Machine-learning estimates for materials that may not exist (not first-principles results).

Compound	Method	Remark	Density [g/cm³]
Ti–W–Ni amorphous alloy (50 at.% Ti, 28 at.% W and 22 at.% Ni)	ML-r2SCAN meta-GGA	a learned potential made the glass	9.6
Zr–Ni–Au–Si amorphous alloy (69 at.% Zr, 14 at.% Ni, 10 at.% Au and 7 at.% Si)	ML-r2SCAN meta-GGA	a learned potential made the glass	7.7
a-YSrHfO$_x$ (Y:Sr:Hf = 56:28:16)	ML-r2SCAN+rVV10	a learned potential made the glass	5.6
amorphous lanthanum yttrium oxide (La$_{0.87}$Y$_{0.13}$O$_{1.5}$)	ML-r2SCAN+rVV10	a learned potential made the glass	6.1
a-ZnGaTeO$_x$ (Zn:Ga:Te = 53:38:9)	ML-r2SCAN+rVV10	a learned potential made the glass	5.4
amorphous Ta67Ba15Si11La7 oxide	ML-r2SCAN+rVV10	a learned potential made the glass	6.8
a-ZnZrHfO$_x$ (Zn:Zr:Hf = 43:29:28)	ML-r2SCAN+rVV10	a learned potential made the glass	6.9
amorphous In66Zn26Ga8 oxide	ML-r2SCAN+rVV10	a learned potential made the glass	6.5